LaScTi3O9 in Cm | ML-r²SCAN | modulus of elasticity in shear: 69 GPa
double perovskite Ca2MgTeO6, (10-2)-oriented surface | ML-r²SCAN | E_surf: 1.5 J/m^2
Ba2ZnSi in Cmcm, No. 63 | ML-r²SCAN | unscreened plasma frequency: 1.4 eV
Ta0.72Hf0.21La0.07O2.325 glass | ML-r²SCAN+rVV10 (remark: a learned potential made the glass) | Young's modulus: 98 GPa